# Values estimated by a neural network for real and hypothetical materials (not first-principles results)

At the ML-r2SCAN with HSE06 band edges level, bromine at the oxygen position in Bi₂MgO₅ (Pbca) (remark: further charges may be stable) shows a (+/0) donor level above the valence band of 1.69 eV. According to ML-DD-RSH-CAM, a cadmium-on-selenium antisite defect in ordered Mg₀.₅Cd₀.₅Se (Cm) (remark: further charges may be stable) has a (+/0) donor level above the valence band of 2.37 eV. At the ML-HSE06 hybrid DFT level, an oxygen-on-cadmium antisite defect in MgCd₂O₃ (Imm2) (remark: further charges may be stable) shows a (+/0) donor level above the valence band of 0.92 eV. According to ML-HSE06 hybrid DFT, chlorine at the oxygen position in ZnPt₃O₆ (Cmmm) (remark: further charges may be stable) has a (+/0) donor level above the valence band of 0.89 eV. At the ML-HSE06 hybrid DFT level, a radium-on-tungsten antisite defect in RaCa₇W₈O₃₂ (P1) (remark: further charges may be stable) shows a (+/0) donor level above the valence band of 1.77 eV. At the ML-DD-RSH-CAM level, carbon at the nitrogen position in gallium nitride (GaN) (P6₃mc) (remark: further charges may be stable) shows a (+/0) donor level above the valence band of 0.55 eV. According to ML-HSE06 hybrid DFT, gallium at the oxygen position in HfSnO₄ (Cmmm) (remark: further charges may be stable) has a (+/0) donor level above the valence band of 3.31 eV. At the ML-HSE06 hybrid DFT level, tin at the indium position in BiInS₃ (Pnma) (remark: further charges may be stable) shows a (+/0) donor level above the valence band of 1.84 eV. According to ML-r2SCAN with HSE06 band edges, manganese at the nickel position in NiBi₂Ta₂O₉ (Cmc2₁) (remark: further charges may be stable) has a (+/0) donor level above the valence band of 2.23 eV. At the ML-r2SCAN with HSE06 band edges level, gold at the magnesium position in calcium magnesium nitride (CaMg₂N₂) (P3̄m1) (remark: further charges may be stable) shows a (+/0) donor level above the valence band of 0.88 eV. At the ML-DD-RSH-CAM level, a chlorine interstitial in WBr₃Cl (R3m) (remark: further charges may be stable) shows a (+/0) donor level above the valence band of 0.98 eV. At the ML-r2SCAN+rVV10 with HSE06 band edges level, manganese at the zinc position in ordered ZnTe₀.₅Se₀.₅ (P3m1) (remark: further charges may be stable) shows a (+/0) donor level above the valence band of 0.01 eV. At the ML-HSE06 hybrid DFT level, phosphorus at the sulfur position in LiZn₂BS₄ (Pmc2₁) (remark: further charges may be stable) shows a (+/0) donor level above the valence band of 0.68 eV. According to ML-HSE06 hybrid DFT, interstitial Ho in Ho4Zr3O12 (P1) (remark: further charges may be stable; 4f levels left out) has a (+/0) donor level above the valence band of 4.99 eV. At the ML-DD-RSH-CAM level, a sodium interstitial in NaGd₂CuS₄ (Cmcm) (remark: further charges may be stable) shows a (+/0) donor level above the valence band of 2.56 eV. At the ML-HSE06 hybrid DFT level, hydrogen in an interstitial position in scandium vanadate (ScVO₄) (I4₁/a) (remark: further charges may be stable) shows a (+/0) donor level above the valence band of 2.41 eV. At the ML-HSE06 hybrid DFT level, zirconium at the antimony position in antimony telluride (Sb₂Te₃) (R3̄m) (remark: further charges may be stable) shows a (+/0) donor level above the valence band of 0.43 eV. At the ML-HSE06 hybrid DFT level, molybdenum at the vanadium position in V₂Ni₃S₈ (Pbam) (remark: further charges may be stable) shows a (+/0) donor level above the valence band of 0.74 eV. At the ML-r2SCAN with HSE06 band edges level, Pm on Na's site in NaBH4 (P42/nmc) (remark: further charges may be stable; 4f levels left out) shows a (+/0) donor level above the valence band of 6.18 eV. According to ML-r2SCAN+rVV10 with HSE06 band edges, a vacant germanium site in Ca₂GeS₂Se₂ (P2₁/m) (remark: further charges may be stable) has a (+/0) donor level above the valence band of 1.04 eV. At the ML-DD-RSH-CAM level, an indium-on-magnesium antisite defect in Mg₂InPN₄ (Pmn2₁) (remark: further charges may be stable) shows a (+/0) donor level above the valence band of 3.82 eV. At the ML-HSE06 hybrid DFT level, niobium at the zirconium position in cubic zirconium tungstate (P2₁3) (remark: further charges may be stable) shows a (+/0) donor level above the valence band of 3.70 eV. According to ML-r2SCAN with HSE06 band edges, chlorine at the oxygen position in Ca₂NiTeO₆ (P2₁/c) (remark: further charges may be stable) has a (+/0) donor level above the valence band of 3.39 eV. At the ML-DD-RSH-CAM level, oxygen at the phosphorus position in ordered InAs₀.₈₇₅P₀.₁₂₅ (F4̄3m) (remark: further charges may be stable) shows a (+/0) donor level above the valence band of 0.54 eV. According to ML-r2SCAN+rVV10 with HSE06 band edges, Se on P's site in Sr2AlGeP (P21/m) (remark: further charges may be stable) has a (+/0) donor level above the valence band of 0.64 eV. According to ML-DD-RSH-CAM, titanium at the aluminum position in Cu₄Ga₃AlSe₈ (P1) (remark: further charges may be stable) has a (+/0) donor level above the valence band of 0.47 eV. At the ML-HSE06 hybrid DFT level, Ga on Zn's site in MgZn3Se4 (I-42m) (remark: further charges may be stable) shows a (+/0) donor level above the valence band of 2.66 eV. According to ML-r2SCAN with HSE06 band edges, F on O's site in Y3AlO6 (Cmc21) (remark: further charges may be stable) has a (+/0) donor level above the valence band of 5.28 eV. At the ML-HSE06 hybrid DFT level, lithium in an interstitial position in HgCo₂Se₄ (Fd3̄m) (remark: further charges may be stable) shows a (+/0) donor level above the valence band of 0.99 eV. At the ML-r2SCAN with HSE06 band edges level, a vacant oxygen site in InAlCO (P6₃mc) (remark: further charges may be stable) shows a (+/0) donor level above the valence band of 0.91 eV. At the ML-HSE06 hybrid DFT level, selenium at the arsenic position in iron arsenide (FeAs) (F4̄3m) (remark: further charges may be stable) shows a (+/0) donor level above the valence band of 1.11 eV. According to ML-HSE06 hybrid DFT, manganese at the copper position in LiCuO (I4/mmm) (remark: further charges may be stable) has a (+/0) donor level above the valence band of 1.35 eV.